rhombohedral Y-Re-Al compound Y₂ReAl₃(202̄5) [R3̄m]
functional: ML-r²SCAN
electron work function: 3.45 eV

BaNi2Sb2 [I4/mmm], (101) surface
functional: ML-r²SCAN
electron work function: 4.23 eV

monoclinic La₃Se₂S(403̄) [C2]
functional: ML-r²SCAN
electron work function: 2.26 eV

trigonal Sr₂F (strontium fluoride) [P3̄m1], (101̄0) slab
functional: ML-r²SCAN
electron work function: 2.58 eV

trigonal GaRe₂O₆ (gallium rhenium oxide) [P3̄m1], (0001) slab
functional: ML-r2SCAN+rVV10
electron work function: 5.79 eV

hexagonal SnGe₂ (tin germanide) [P6₃/mmc], (112̄2) slab
functional: ML-r²SCAN
electron work function: 4.50 eV

Fe21Co14Ir3Rh2 [C2/m], (001) surface
functional: ML-r²SCAN
electron work function: 4.37 eV

Cd2Pt [I4/mmm], (001) surface
functional: ML-r²SCAN
electron work function: 3.62 eV

tetragonal Co₇SiNi₆Ge₃(113) [P4̄]
functional: ML-r²SCAN
electron work function: 4.81 eV

rhombohedral HfZrCN(011̄5) [R3̄m]
functional: ML-r²SCAN
electron work function: 2.99 eV

tetragonal Ca-Au-Al compound CaAu₄Al₃(001) [P4/mmm]
functional: ML-r²SCAN
electron work function: 2.67 eV

orthorhombic Ac₃In₄Si₄ (actinium indium silicide) [Immm], (112) slab
functional: ML-r²SCAN
electron work function: 3.62 eV

PaBe13 [Fm-3c], (210) surface
functional: ML-r²SCAN
electron work function: 4.07 eV

orthorhombic Nb₃PbO (niobium lead oxide) [Cmcm], (021) slab
functional: ML-r²SCAN
electron work function: 3.90 eV

monoclinic Sc₆TiMn₃NiRh(100) [P2/m]
functional: ML-r2SCAN+rVV10
electron work function: 3.39 eV

trigonal GeTe₂(0001) [P3̄m1]
functional: ML-r2SCAN+rVV10
electron work function: 5.12 eV